Rough figures, taken from calculations and perturbed at random

approximate HSE06 gives a Sr_Hf-W_Hf pair in monoclinic HfO₂ (P2₁/c) (remark: the host may rearrange around Sr_Hf–W_Hf(+2); the host may rearrange around Sr_Hf(0)) a binding energy (positive if they attract) (Sr_Hf(0) + W_Hf(+2) → Sr_Hf–W_Hf(+2)) of 0.05 eV.

approximate HSE06 gives a N_O-V_Al pair in theta-Al₂O₃ (remark: N_O–v_Al can rearrange into a lower defect) a binding energy (positive if they attract) (N_O(+1) + v_Al(0) → N_O–v_Al(+1)) of 4.07 eV.

approximate HSE06 gives a F_C-Fᵢ pair in 4H-SiC a binding energy (positive if they attract) (F_C(+3) + F_i(-1) → F_C–F_i(+2)) of 5.21 eV.

approximate HSE06 predicts that a Ge_La-Hᵢ pair in A-La₂O₃ (remark: the host may rearrange around Ge_La–H_i(0)) has a binding energy (positive if they attract) (between neutral defects) of 3.08 eV.

approximate HSE06 predicts that C on S's site next to N on S's site in 2H-MoS2 (P63/mmc) has a binding energy (positive if they attract) (Fermi level at mid-gap) of 0.68 eV.

approximate HSE06 predicts that a N_B-O_N pair in h-BN (P6₃/mmc) (remark: the host may rearrange around N_B(-1)) has a binding energy (positive if they attract) (N_B(-1) + O_N(0) → N_B–O_N(-1)) of 4.4 eV.

approximate HSE06 predicts that an O_N-V_Si pair in sinoite (Si₂N₂O) (remark: O_N–v_Si can rearrange into a lower defect; v_Si can rearrange into a lower defect) has a binding energy (positive if they attract) (between neutral defects) of 5.2 eV.

approximate HSE06 gives a C_O-La_Hf pair in ordered Hf₀.₅Zr₀.₅O₂ (Pc) (an ordered alloy) a binding energy (positive if they attract) (C_O(-2) + La_Hf(-1) → C_O–La_Hf(-3)) of -0.37 eV.